Surrogate-model predictions

Compound	Method	Remark	Work of separation [J m-2]
Ti2Se(010) (Pnnm) on NbFeSb(110) (F-43m)	estimated r2SCAN+rVV10	this method failed a lab check: work of separation	2.6
CrB(021) (Cmcm) on GeO2(10-10) (P3121)	estimated r2SCAN+rVV10	this method failed a lab check: work of separation	3.9
Fm-3m Rh(100) on R3m KNO3(11-20)	estimated r2SCAN+rVV10	this method failed a lab check: work of separation	0.8
scheelite-type HfGeO4(112) with an Au(001) overlayer	estimated r2SCAN+rVV10	this method failed a lab check: a work of adhesion's change between two substrates	1
PtSi(011) (Pnma) on CrB4(001) (Pnnm)	estimated r2SCAN+rVV10	-	2.6
Cmcm TiSi2(021) on Fm-3m Rh(110)	estimated r2SCAN+rVV10	-	5.4
TaNi3(001) (Pmmn) on CuSe2(001) (Pnnm)	estimated r2SCAN+rVV10	-	2.9
NiSi2(111) (Fm-3m) on CdSiAs2(110) (I-42d)	estimated r2SCAN+rVV10	this method failed a lab check: work of separation	1.2
CoSi(100) (P213) on Nd(0001) (P63/mmc)	estimated r2SCAN+rVV10	-	3.3
Re(10-10) (P63/mmc) on TiGa3(101) (I4/mmm)	estimated r2SCAN+rVV10	-	4.2
ScRh3(111) (Pm-3m) on Li2Te(111) (Fm-3m)	estimated r2SCAN+rVV10	this method failed a lab check: work of separation	1.1
ScPt(111) (Pm-3m) on CsCl(110) (Pm-3m)	estimated r2SCAN+rVV10	this method failed a lab check: work of separation	0.7
Sb2S3(100) (Pnma) on CdSnP2(100) (I-42d)	estimated r2SCAN+rVV10	-	0.5
SmSF(001) (P4/nmm) on SrAl4O7(110) (C2/c)	estimated r2SCAN+rVV10	-	1.1
TiC(100) (Fm-3m) on FeAs2(101) (Pnnm)	estimated r2SCAN+rVV10	this method failed a lab check: work of separation	2.3
Fm-3m Ni(100) on Pnma Li3PO4(110)	estimated r2SCAN+rVV10	this method failed a lab check: work of separation	0.8